# Approximate values from a learned model for possibly hypothetical materials

Task: estimate the ML-HSE06 + SOC result for the interface of In0.5625Al0.0625Ga0.375P with Al0.875Ga0.125P, strained to GaAs (001) (remark: this method failed a lab check).
Answer: conduction band offset of Ga0.125Al0.875P with respect to In0.5625Al0.0625Ga0.375P -0.37 eV

Task: estimate the ML-DFT (r2SCAN) result for Ca2B5O9Br (Pnn2, #34).
Answer: effective mass of electrons 0.62 m_0